Machine-learning estimates for materials that may not exist (not first-principles results):

Within ML-DFT-HSE06, MgMnPt2O6 (space group R3) is found to have a predicted energy band gap of 2.71 eV.

Within ML-DFT-HSE06, Sr4Mn2Ni4O11 (space group P4_2/nmc) is found to have a predicted energy band gap of 2.07 eV.

Y2GeTe (space group I41/amd) was studied in ML-DFT-HSE06, where its predicted energy band gap equals 0.00 eV.

Within ML-DFT-HSE06, Y15CoSiSb3Te16 (space group Cmcm) is found to have a predicted energy band gap of 0.00 eV.

MgScTcN4 (space group Cmcm) was studied in ML-DFT-HSE06, where its predicted energy band gap equals 1.75 eV.

Within ML-DFT-HSE06, Ra2ThHfO6 (space group I4/m) is found to have a predicted energy band gap of 5.45 eV.

GeVBiO6 (space group P2/c) was studied in ML-DFT-HSE06, where its predicted energy band gap equals 2.81 eV.

Within ML-HSE06+D3, Mn3Ge3Se4Po2 (space group P-3m1) is found to have a predicted energy band gap of 0.59 eV.

Within ML-DFT-HSE06, Tl2Ru2O7 (space group C2/m) is found to have a predicted energy band gap of 1.46 eV.

Sr2Ce3Hf4H3O13 (space group P3) was studied in ML-DFT-HSE06, where its predicted energy band gap equals 3.07 eV.

Within ML-DFT-HSE06, In6B7SbAs2P10 (space group Cmc2_1) is found to have a predicted energy band gap of 1.38 eV.

Within ML-DFT-HSE06, MgPaSbS2F6 (space group P-1) is found to have a predicted energy band gap of 2.38 eV.

La(SH)S (space group P2_1/m) was studied in ML-DFT-HSE06, where its predicted energy band gap equals 3.40 eV.

Ag2ZnSiTe2S2 (space group C2) was studied in ML-DD-r²SCANH with spin-orbit coupling, where its predicted energy band gap equals 1.87 eV.

Within ML-DFT-HSE06, Sc25Ga6Ni2Pt3 (space group C2/m) is found to have a predicted energy band gap of 0.00 eV.

Within ML-DFT-HSE06, CeTeF (space group Pnma) is found to have a predicted energy band gap of 2.13 eV.